compound  space group  theory  bulk resistivity at room temperature [micro-ohm cm]
trigonal CoC4  P-3m1, trigonal  ML-DFT (r2SCAN)  11.9
Li2PtIn  F-43m  ML-PBEsol with spin–orbit coupling  9.4
monoclinic LaPt3B2  Pc, monoclinic  ML-DFT (r2SCAN)  79
triclinic Sn7Ge3  P-1, triclinic  ML-DFT (r2SCAN)  38.9